Surrogate-model predictions (not first-principles results):

ML-r2SCAN+rVV10 run on Ca2CdAsP (Cmc2_1), at a temperature of 300 K finished: thermal-conductivity-weighted median phonon lifetime = 13.8 ps
ML-DFT-r2SCAN run on Yb2RhH6 (P3), at a temperature of 300 K finished: thermal-conductivity-weighted median phonon lifetime = 13.5 ps
ML-r2SCAN+U run on Sr2CoHfO6 (Fm-3m), at a temperature of 300 K finished: thermal-conductivity-weighted median phonon lifetime = 3.24 ps
ML-r2SCAN+rVV10 run on TaAsSe4 (C2/m), at a temperature of 300 K finished: thermal-conductivity-weighted median phonon lifetime = 13.2 ps
ML-DFT-r2SCAN run on Co3Te4P4Ru (Pnn2), at a temperature of 300 K finished: thermal-conductivity-weighted median phonon lifetime = 23.9 ps
ML-r2SCAN+rVV10 run on K2BaZn2Se4 (C2/m), at a temperature of 300 K finished: thermal-conductivity-weighted median phonon lifetime = 4.8 ps
ML-r2SCAN+rVV10 run on Y2MnSe4 (Fd-3m), at 300 K finished: thermal-conductivity-weighted median phonon lifetime = 39.7 ps
ML-r2SCAN+rVV10 run on ordered Mg0.5Cd0.5Br2 (R-3m), at a temperature of 300 K finished: thermal-conductivity-weighted median phonon lifetime = 9.0 ps
ML-DFT-r2SCAN run on Au3NbSe2S2 (Cmm2), at a temperature of 300 K finished: thermal-conductivity-weighted median phonon lifetime = 43 ps
ML-DFT-r2SCAN run on Cd2HfTiO6 (P4mm), at a temperature of 300 K finished: thermal-conductivity-weighted median phonon lifetime = 4.5 ps
ML-DFT-r2SCAN run on LiScSe2 (R-3m), at a temperature of 300 K finished: thermal-conductivity-weighted median phonon lifetime = 4.6 ps
ML-DFT-r2SCAN run on LaYSc2Sb2O10 (Imma), at a temperature of 300 K finished: thermal-conductivity-weighted median phonon lifetime = 6.0 ps
ML-DFT-r2SCAN run on Ca2AlSbO6 (Fm-3m), at a temperature of 300 K finished: thermal-conductivity-weighted median phonon lifetime = 1.57 ps
ML-DFT-r2SCAN run on DyYO3 (Pnma), at a temperature of 300 K finished: thermal-conductivity-weighted median phonon lifetime = 1.48 ps
ML-r2SCAN+rVV10 run on Cs2MgZn2Se4 (C2/m), at a temperature of 300 K finished: thermal-conductivity-weighted median phonon lifetime = 4.9 ps
ML-r2SCAN+rVV10 run on Ba2MgP2 (Cmc21), at 300 K finished: thermal-conductivity-weighted median phonon lifetime = 19.0 ps
ML-DFT-r2SCAN run on Sc3MnAlS7 (P63), at 300 K finished: thermal-conductivity-weighted median phonon lifetime = 8.9 ps
ML-DFT-r2SCAN run on PrSc2Al3O9 (P212121), at 300 K finished: thermal-conductivity-weighted median phonon lifetime = 12.6 ps
ML-r2SCAN+U run on CrMgO4 (Cmcm), at a temperature of 300 K finished: thermal-conductivity-weighted median phonon lifetime = 6.8 ps
ML-r2SCAN+rVV10 run on Mn3PdS8 (R-3m), at a temperature of 300 K finished: thermal-conductivity-weighted median phonon lifetime = 32.1 ps
ML-r2SCAN+U run on PO(OH) (Pmn21), at 300 K finished: thermal-conductivity-weighted median phonon lifetime = 2.92 ps
ML-DFT-r2SCAN run on HfCrSiTeO8 (R-3m), at a temperature of 300 K finished: thermal-conductivity-weighted median phonon lifetime = 16.0 ps
ML-DFT-r2SCAN run on AcSbO4 (I4_1/a), at a temperature of 300 K finished: thermal-conductivity-weighted median phonon lifetime = 12.7 ps
ML-r2SCAN+U run on MgRhV(PO4)2F2 (P-1), at 300 K finished: thermal-conductivity-weighted median phonon lifetime = 7.2 ps
ML-DFT-r2SCAN run on BaCu4TiO(VO4)4 (P4212), at 300 K finished: thermal-conductivity-weighted median phonon lifetime = 6.9 ps
ML-DFT-r2SCAN run on Y3BeCrS7 (P6_3), at a temperature of 300 K finished: thermal-conductivity-weighted median phonon lifetime = 10.7 ps
ML-DFT-r2SCAN run on PAsO4 (Pnna), at 300 K finished: thermal-conductivity-weighted median phonon lifetime = 4.8 ps
ML-DFT-r2SCAN run on HfSnO4 (P2/c), at a temperature of 300 K finished: thermal-conductivity-weighted median phonon lifetime = 20.3 ps
ML-r2SCAN+rVV10 run on GaPSeS3 (Pna2_1), at a temperature of 300 K finished: thermal-conductivity-weighted median phonon lifetime = 22.5 ps
ML-DFT-r2SCAN run on K2BaNb6Cl18 (R-3), at a temperature of 300 K finished: thermal-conductivity-weighted median phonon lifetime = 11.0 ps
ML-DFT-r2SCAN run on ThTiO4 (P2/c), at a temperature of 300 K finished: thermal-conductivity-weighted median phonon lifetime = 9.5 ps
ML-DFT-r2SCAN run on Al2Si2O7 (P-1), at 300 K finished: thermal-conductivity-weighted median phonon lifetime = 15.3 ps